Crystal, Method, Specific interfacial energy [J/m^2]
H-terminated diamond(110) contacted by ErAu₂, ML-r2SCAN, 0.06
HfPd3 on GaSb(001), ML-r2SCAN, 0.92
InP(100) contacted by ScRu, ML-r2SCAN, -0.88
YRh on GaN(0001), ML-r2SCAN, 0.94
AlGaN₂(0001̄) contacted by TiSe, ML-r2SCAN, 0.08
Si(110) contacted by TiRu, ML-r2SCAN, 0.81
c-BN(110) contacted by TiSb, ML-r2SCAN, 2.92
c-BN(001) contacted by BePd, ML-r2SCAN, 3.52
YTe on Si(001), ML-r2SCAN, 0.47
BeTe(001) contacted by Ag, ML-r2SCAN, 0.75
β-Ga₂O₃(001) contacted by Zr₂Ag, ML-r2SCAN, -3.92
CdTe(110) contacted by HfW₂, ML-r2SCAN, 1.13
GaP(110) contacted by HfSi, ML-r2SCAN, 0.74
InAlP₂(001) contacted by VN, ML-r2SCAN, 0.74
WIr on GaAs(110), ML-r2SCAN, 1.31
RhSi on O-terminated diamond(111), ML-r2SCAN, -3.63